Estimated by a model fitted to DFT

| Compound | Space group | Case | Functional | Result |
|---|---|---|---|---|
| Hf0.5Zr0.5O2 in hafnia's polar orthorhombic form, with Hf and Zr in alternate (001) planes | - | W on Hf's site next to a vacancy of Hf | ML-HSE06 | binding energy (positive if they attract) (W_Hf(+1) + v_Hf(-4) → W_Hf–v_Hf(-3)) 1.03 eV |
| tetragonal SrTiO3 | I4/mcm | complex of P at a Sr site and a Sr_Ti substitution | estimated HSE06 | binding energy of the pair in charge state -3 0.58 eV |
| α-quartz SiO2 | - | Al substituting for Si paired with an O_i interstitial | surrogate HSE06 | binding energy when E_F lies at mid-gap 0.21 eV |
| rhombohedral LaAlO3 | - | Li occupying one La site paired with the S-on-O substitution at nearest-neighbour distance | surrogate HSE06 | Fermi-level-dependent binding energy at the conduction band's bottom 0.85 eV |
| baddeleyite-type HfO2 | - | Be_Hf-F_i pair | ML-predicted HSE06 | binding energy (positive if they attract) (Be_Hf(-2) + F_i(-1) → Be_Hf–F_i(-3)) 0.06 eV |
| rock-salt MgO | - | Ge on Mg's site next to P on Mg's site | ML-estimated HSE06 | binding energy (positive if they attract) (Ge_Mg(+2) + P_Mg(+1) → Ge_Mg–P_Mg(+3)) 0.16 eV |
| CaF2 | Fm-3m | nearest-neighbour configuration of one H atom in an interstitial position and Zr on the Ca sublattice | ML-predicted HSE06 | reaction energy gain for Zr_Ca(+2) + H_i(+1) → Zr_Ca–H_i(+3) -0.69 eV |
| 3C-SiC | - | Be replacing a Si atom next to Cl on the C site | estimated HSE06 | complex binding energy, Be_Si(-2) + Cl_C(+1) → Be_Si–Cl_C(-1) 3.13 eV |
| wurtzite GaN | - | single Fe atom replacing Ga directly beside one Mn atom in an interstitial position | surrogate HSE06 | binding energy evaluated at the valence band's top 0.24 eV |
| wurtzite BeO | - | Na_Be substitution beside As on the Be site | ML-predicted HSE06 | fixed-charge binding energy for As_Be(-3) + Na_Be(-1) → As_Be–Na_Be(-4) -1.31 eV |
| anatase TiO2 | I41/amd | substitutional Zr on the Ti site and Fe at an interstitial site side by side | ML-estimated HSE06 | binding energy (positive if they attract) (between neutral defects) -0.05 eV |
| rutile GeO2 | - | 1NN complex of the Be_i defect with the Mg-on-Ge substitution | surrogate HSE06 | binding energy evaluated at the conduction band's bottom 2.34 eV |
| h-BN | P63/mmc | F-on-N substitution next to substitutional O on the N site | surrogate HSE06 | energy gain upon F_N(+2) + O_N(+1) → F_N–O_N(+3) -2.1 eV |
| CuAu-type InGaAs2 | - | nearest-neighbour pair of Sr substituting for Ga and a single F interstitial, an ordered alloy | ML-predicted HSE06 | binding energy when E_F lies at the conduction band's bottom 0.19 eV |
| bixbyite In2O3 | - | Se on O's site next to W on In's site | estimated HSE06 | binding energy when E_F lies at the conduction band's bottom 0.16 eV |
| diamond | - | nearest-neighbor pair of Sb replacing a C atom and Be replacing a C atom | ML-estimated HSE06 | binding energy for Be_C(-1) + Sb_C(+1) → Be_C–Sb_C(0) 2.85 eV |
| monoclinic Ga2O3 | - | Ag on the Ga site paired with C replacing an O atom | ML-predicted HSE06 | complex binding energy with E_F at the host's own trapped hole's level 3.73 eV |
| alpha-Al2O3 | R-3c | Zr_Al substitutional defect and Fe substituting for Al side by side | surrogate HSE06 | charge-conserving binding energy for Fe_Al(-1) + Zr_Al(0) → Fe_Al–Zr_Al(-1) 0.84 eV |
| zinc-blende ZnS | F-43m | Ag on Zn's site next to I on S's site | ML-estimated HSE06 | binding energy associated with Ag_Zn(-1) + I_S(+1) → Ag_Zn–I_S(0) 0.74 eV |
| bulk 2H-WSe2 | - | germanium replacing a tungsten atom next to a hydrogen interstitial | ML-predicted HSE06 | fixed-charge binding energy for Ge_W(-2) + H_i(+1) → Ge_W–H_i(-1) 1.22 eV |
| zinc-blende InP | - | S at a P site next to Zr substituting for In | ML-predicted HSE06 | energy gain upon S_P(+1) + Zr_In(+1) + 2 e⁻ → S_P–Zr_In(0) -0.3 eV |
| bixbyite Y2O3 | - | nearest-neighbour pair of the F_O substitutional defect and the Sc-on-Y substitution | ML-HSE06 | E_B (neutral) 0.22 eV |
| diamond cubic Si | Fd-3m | interstitial F next to interstitial vanadium (V, which isn't a vacancy) | ML-estimated DFT-HSE06 | binding energy (positive if they attract) (F_i(+1) + vanadium_i(0) → F_i–vanadium_i(+1)) 1.35 eV |
| hexagonal La2O3 | P-3m1 | vacancy on the O sublattice and Mg on the La sublattice side by side | ML-predicted HSE06 | energy gain upon Mg_La(-1) + v_O(+1) → Mg_La–v_O(0) 0.37 eV |